1. orthorhombic Ni9CoY2 (space group Immm): ML-r2SCAN modulus of elasticity 191 GPa
2. orthorhombic W2RhCuGa3Sc3 (space group Imm2): ML-r2SCAN vibrational Helmholtz energy A_vib at 1000 K -380 meV atom⁻¹
3. monoclinic barium indium niobate (space group P2_1/c): ML-r2SCAN electronic dipole polarizability 18.5 Å³ per formula unit
4. cubic Sc3Si21Te8O48 (space group Fm-3m): ML-r2SCAN+U+rVV10 volume per atom 12.4 Å³/atom
5. triclinic Pt4Ga2Lu6Ba3O23 (space group P-1): ML-r2SCAN predicted smallest direct gap 2.33 eV
6. orthorhombic V2CaP6 (space group Immm): ML-r2SCAN ωp,max 2.21 eV
7. monoclinic CoNiSr2Si4O12 (space group C2): ML-r2SCAN+U modulus of elasticity 161 GPa
8. Gd3HO (space group Pm-3m): ML-r2SCAN+U min(E_non-FM) − EFM -14 meV per magnetic atom